ML estimates for known or invented materials

With ML-r²SCAN with HSE06 band edges, we obtain for a lithium interstitial (Li<sub>i</sub>) in monoclinic N2 S3 Sm4 [C2/m] (remark: further charges may be stable; 4f levels left out) a charge-state transition level (+/0) referenced to the VBM of 2.42 eV. With ML-r²SCAN with HSE06 band edges, we obtain for Fe on Ga's site in Ga3O3(AsO4) [R3m] (remark: further charges may be stable) a charge-state transition level (+/0) referenced to the VBM of 1.48 eV.